# ML estimates for possibly hypothetical materials

formula, symmetry, system, functional, remark, result
orthorhombic HgBeSe2, No. 26, -, ML-r2SCAN+rVV10, without LO-TO splitting, maximum zone-center phonon frequency (no LO-TO splitting) 518 cm^-1
amorphous Sb11Te53S30Se6, -, -, ML-r2SCAN with HSE06's shift, a learned potential made the glass; this method failed a lab check, predicted optical band gap (Tauc) 0.67 eV
orthorhombic C14H6CuN7, No. 20, "boron substitutional on carbon (BC), growth conditions most conducive to defect formation", ML-r2SCAN with HSE06 band edges, further charges may be stable, formation energy with the Fermi level at midgap 2.07 eV
tetragonal YNb2WC4, No. 123, (001) face, ML-RPBE, -, energy of hydrogen adsorption with the revised Perdew–Burke–Ernzerhof (RPBE) functional -0.21 eV
cubic Er10Mo13C18, No. 217, -, ML-r2SCAN, -, shear modulus 109 GPa
amorphous Si78Sr22 oxynitride with 40% N, -, -, ML-r2SCAN, a learned potential made the glass, energy of formation (E_form) -2.22 eV/atom
a-Si0.59Ca0.26B0.15O0.764N0.6, -, -, ML-r2SCAN with HSE06's shift, a learned potential made the glass; this method failed a lab check, predicted optical band gap (Tauc) 5.17 eV
Sr84Y16 amorphous alloy, -, -, ML-r2SCAN, a learned potential made the glass; the modulus is about 15% above a fully relaxed glass's, E-modulus 16.7 GPa
trigonal SrLa3Co5SnSb, No. 157, -, ML-r2SCAN, -, shear modulus 25.6 GPa
MoOs on amorphous ZrO2, -, -, ML-r2SCAN, a learned potential made the glass, work of adhesion Wad for rigid separation 2.97 J m-2
cubic Ca4La3In12Ag5Ru, No. 229, -, ML-r2SCAN, -, E_f -0.47 eV/atom
BiAu3O6, C2/m, "Au migration by the interstitial mechanism, charge: 2, path: the easiest", ML-HSE06 on a learned potential's paths, -, Em 1.01 eV
amorphous 53.8Sc2O3·46.2SiO2, -, -, ML-r2SCAN, a learned potential made the glass, predicted band gap (tail states included) 4.23 eV
AlxGa1−xP (x = 0.8125)/GaP interface (substrate: GaAs(001)), -, -, ML-HSE06 + spin-orbit coupling, this method failed a lab check, conduction band offset ΔEc (positive if lower in the first layer) 0.24 eV
monoclinic Mg3Zn2Co2NiF16, No. 12, -, ML-r2SCAN+U, -, shear modulus 43.3 GPa
tetragonal ZrNbAl2, No. 123, (101) face, ML-r2SCAN, -, surface energy σ 1.95 J m-2
MoBi on amorphous SiO2, -, -, ML-r2SCAN, a learned potential made the glass, work of adhesion Wad for rigid separation 0.04 J m-2
Zr3Si2/GaN(10-10) Schottky contact, -, -, ML-r2SCAN with HSE06 band edges, this method failed a lab check, ΦBn 0.77 eV
InGa4Sb5, Imm2, "(100) surface, from the bulk band edges", ML-r2SCAN+rVV10, -, valence band maximum below the vacuum level 4.61 eV
β-(AlxGa1−x)2O3 (x = 0.375)/β-Al0.5In0.25Ga1.25O3 interface (substrate: β-Al0.5In0.5GaO3(010)), -, -, an ML model of a dielectric-dependent hybrid + spin-orbit coupling, this method failed a lab check, conduction band offset ΔEc (positive if lower in the first layer) -0.46 eV
Be(0001) on Ta2O5(110) (B-type pentoxide structure), -, -, ML-r2SCAN+rVV10, this method failed a lab check, W_sep 0.97 J m-2
"MoPt2Si3/Si(111) Schottky contact, with F segregation", -, -, ML-r2SCAN with HSE06 band edges, this method failed a lab check, ΦBn 0.60 eV
"BiGaO3(100) (Pcca) covered by InGaN2(010) (Pmc21) [wurtzite (10-10)], fit 2", -, -, ML-r2SCAN+rVV10, this method failed a lab check, W_sep 1.73 J m-2
GaAs/InxGa1−xAs (x = 0.0625) interface (substrate: InP(001)), -, -, ML-HSE06 + spin-orbit coupling, this method failed a lab check, conduction band offset ΔEc (positive if lower in the first layer) -0.06 eV
monoclinic PtCuAu3, No. 15, (100) face, ML-RPBE, -, energy of hydrogen adsorption with the revised Perdew–Burke–Ernzerhof (RPBE) functional 0.09 eV
Ag3In/Cd2SeTe(110) Schottky contact, -, -, ML-r2SCAN, -, interfacial energy 0.48 J m-2
AlN(11−20)–Bi(0001) interface, -, -, ML-r2SCAN+rVV10, this method failed a lab check, W_sep 0.50 J m-2
CdZnTe2(100) (P-4m2) [zincblende (110)] grown on CaMg2N2(0001) (P-3m1), -, -, ML-r2SCAN+rVV10 with HSE06 band edges, -, valence band offset ΔEv (positive if lower in the substrate) -0.27 eV
rhombohedral KNa2AlF6, No. 146, -, ML-r2SCAN, -, me* 0.58 m_0
monoclinic NaTl2NpCl8, No. 10, -, ML-r2SCAN+rVV10, -, predicted electronic band gap 0.17 eV
rhombohedral Bi2FeTe4, No. 166, gold substitutional on iron (AuFe), ML-HSE06, further charges may be stable, (1−/0) acceptor level above the valence band 0.30 eV
K3Ga2AlCl9, P-3m1, -, ML-HSE06, -, predicted electronic band gap 0.00 eV